Machine-learning estimates, not calculations

Within estimated HSE06, a complex of one O atom in an interstitial position and one S atom in place of a host P atom at nearest-neighbour separation in zinc-blende InP is found to have a binding energy for S_P(+1) + O_i(0) → S_P–O_i(+1) of 0.14 eV. Substitutional barium on the zirconium sublattice next to a W_Zr substitution in monoclinic ZrO2 was studied in ML-estimated HSE06, where its binding energy for Ba_Zr(0) + W_Zr(+2) → Ba_Zr–W_Zr(+2) equals 0.26 eV. A complex of a C_O substitution and a F_i interstitial in rutile SnO2 was studied in surrogate HSE06, where its complex binding energy, C_O(+4) + F_i(-1) → C_O–F_i(+3) equals 1.99 eV. Within surrogate HSE06, Ag on Ga's site next to interstitial Ga in wurtzite GaN (remark: shallow levels aren't counted) is found to have a transition level above valence band (+2/+1) of 0.13 eV. Interstitial Cu beside interstitial Cl in alpha-Al2O3 was studied in ML-HSE06, where its fixed-charge binding energy for Cl_i(-1) + Cu_i(+1) → Cl_i–Cu_i(0) equals 1.09 eV. Sodium on the silicon site beside substitutional arsenic on the silicon sublattice in alpha-quartz SiO2 in P3221 was studied in estimated HSE06, where its neutral complex dissociation energy equals 4.51 eV. The interstitial C atom with charge +2 in La2O3 (hexagonal) was studied in ML-predicted r2SCAN, where its energy barrier for diffusion (excluding formation) equals 1.54 eV. The C_Ge-K_i pair in diamond-cubic Ge was studied in ML-estimated HSE06, where its pair binding energy for a Fermi level at mid-gap equals -0.05 eV. A Na_i interstitial beside Bi on the Si site in silicon was studied in ML-HSE06, where its fixed-charge binding energy for Bi_Si(0) + Na_i(+1) → Bi_Si–Na_i(+1) equals -0.02 eV. Cd on Hf's site next to a vacancy of Hf in monoclinic HfO2 was studied in surrogate HSE06 (remark: shallow levels aren't counted), where its (0/-1) level measured from the valence band maximum equals 1.26 eV. Hf on In's site next to interstitial Li in bixbyite In2O3 was studied in estimated HSE06, where its binding energy (positive if they attract) (between neutral defects) equals -0.34 eV. C on the Ga sublattice as a nearest neighbour of the Cu_Ga substitutional defect in zinc-blende GaAs was studied in estimated HSE06 (remark: shallow levels aren't counted), where its 0/-1 ionization level above the VBM equals 0.29 eV. Zirconium at a silicon site paired with interstitial oxygen in β-Si3N4 was studied in surrogate HSE06, where its energy lowering upon pairing, Zr_Si(0) + O_i(0) → Zr_Si–O_i(0) equals 0.95 eV. The As_B-Fe_i complex in cubic BAs in F-43m was studied in ML-predicted HSE06 (remark: shallow levels aren't counted), where its +1/0 transition level relative to the CBM (downward) equals 0.72 eV. A Ca_Ga substitution next to a Cu atom at an interstitial site in zinc-blende GaP was studied in estimated HSE06, where its pair binding energy at total charge 0 equals 0.64 eV. W_Y bound to a nearest-neighbour Y vacancy in charge state -2 in Y2O3 in Ia-3 (bixbyite) was studied in estimated r2SCAN, where its rate-limiting migration barrier equals 3.14 eV.